Machine-learning estimates, not calculations

With estimated r²SCAN+rVV10, we obtain for C40 tantalum digermanide (10-10)/α-Pa(110) a work of interfacial separation of 3.43 J/m².
With estimated r²SCAN+rVV10, we obtain for fcc rhodium(110)/trigonal CaZn2P2(10-11) (remark: this method failed a lab check: work of separation) a work of interfacial separation of 2.81 J/m².
Calculations on cubic silver oxide (100)/M'-GdTaO4(11-1) with estimated r²SCAN+rVV10 yield a work of interfacial separation of 1.23 J/m².
Calculations on P63/mmc Ti2AlC(0001) on P6/mmm TaB2(10-12) with estimated r²SCAN+rVV10 yield a work of interfacial separation of 4.28 J/m².
Calculations on cubic BaMoO3(100)/tetragonal VNi3(001) with estimated r²SCAN+rVV10 yield a work of interfacial separation of 3.22 J/m².
With estimated r²SCAN+rVV10, we obtain for tetragonal cadmium diarsenide (100)/indium monoselenide (0001) [P63/mmc] a work of interfacial separation of 0.37 J/m².
Calculations on P63/mmc Zr2InN(0001) on I4/m Ti4O5(101) with estimated r²SCAN+rVV10 yield a work of interfacial separation of 3.15 J/m².
With estimated r²SCAN+rVV10, we obtain for tetragonal tantalum phosphide (001)/orthorhombic nickel monosilicide (011) a work of interfacial separation of 4.35 J/m².
With estimated r²SCAN+rVV10, we obtain for α-Ga(111)/body-centered tetragonal indium(001) a work of interfacial separation of 1.13 J/m².
Calculations on rhombohedral NaHoS2(10-14)/cubic cesium lead chloride (100) with estimated r²SCAN+rVV10 yield a work of interfacial separation of 0.64 J/m².
Calculations on hexagonal tungsten carbide (10-10)/tetragonal Nb3B2(100) with estimated r²SCAN+rVV10 yield a work of interfacial separation of 5.29 J/m².
Calculations on cubic TaIr3(111)/AuCu3-type TmIn3(111) with estimated r²SCAN+rVV10 yield a work of interfacial separation of 3.42 J/m².
With estimated r²SCAN+rVV10, we obtain for aluminum(111) on top of molybdenum monocarbide (10−10) (remark: this method has passed no lab check, and failed one on pairs that react) a work of separation (WoS) of 3.37 J/m².
Calculations on orthorhombic gold(III) oxide (110)/cubic aluminum phosphide (110) with estimated r²SCAN+rVV10 yield a work of interfacial separation of 3.92 J/m².
Calculations on Pm-3m MgAu(110) on Ia-3 AgSbF6(100) with estimated r²SCAN+rVV10 (remark: this method failed a lab check: work of separation) yield a work of interfacial separation of 1.44 J/m².
Calculations on ZrSi2-type hafnium digermanide (001)/cubic scandium monoselenide (100) with estimated r²SCAN+rVV10 yield a work of interfacial separation of 1.76 J/m².
With estimated r²SCAN+rVV10, we obtain for aluminum(001) on top of W-terminated tungsten carbide (0001) (remark: this method has passed no lab check, and failed one on pairs that react) a work of separation (WoS) of 4.21 J/m².
With estimated r²SCAN+rVV10, we obtain for orthorhombic ruthenium diboride (110)/orthorhombic La2TiO5(100) (remark: this method failed a lab check: work of separation) a work of interfacial separation of 2.08 J/m².
With estimated r²SCAN+rVV10, we obtain for Pm-3m PrHg(111) on P4/ncc Sr3SiO5(110) (remark: this method failed a lab check: work of separation) a work of interfacial separation of 1.59 J/m².
Calculations on α-V3S(110)/cubic PtSn2(110) with estimated r²SCAN+rVV10 yield a work of interfacial separation of 2.09 J/m².
Calculations on ferroelectric orthorhombic hafnium oxide (110)/rhombohedral gallium fluoride (01-12) with estimated r²SCAN+rVV10 yield a work of interfacial separation of 1.22 J/m².
With estimated r²SCAN+rVV10, we obtain for C15 YRh2(100)/tetragonal Hf2Ge(101) a work of interfacial separation of 3.75 J/m².
Calculations on fcc platinum(110)/fcc palladium(110) with estimated r²SCAN+rVV10 yield a work of interfacial separation of 4.77 J/m².
Calculations on Pm-3m YbIn(111) on Pm-3m TiIr3(111) with estimated r²SCAN+rVV10 yield a work of interfacial separation of 3.39 J/m².